Estimates for ideal, clean interfaces

formula	theory	remark	work of separation W_sep [J/m^2]
Cd(0001) on PbWO4(101) (scheelite structure)	ML-predicted r2SCAN+rVV10	this method failed a lab check: a work of adhesion's change between two substrates	0.43
P63/mmc Mg(0001) on Pm-3m Ba3SnO(100)	ML-predicted r2SCAN+rVV10	-	0.99
film of Co(0001) on Ni2B(101)	ML-predicted r2SCAN+rVV10	this method has passed no lab check, and failed one on pairs that react	4.15
Cmcm HfGe2(010) on P63/mmc Pt2Si3(10-10)	ML-predicted r2SCAN+rVV10	-	2.39